Estimated by a model fitted to DFT

[ML-predicted HSE06] HfZrO4 (Pc), interstitial Hf next to interstitial Mn, an ordered alloy: binding energy (positive if they attract) (Hf_i(+4) + Mn_i(+2) → Hf_i–Mn_i(+6)) = -0.83 eV
[surrogate HSE06] 4H-SiC, P on C's site next to a vacancy of Si: binding energy (Fermi level at mid-gap) = 2.44 eV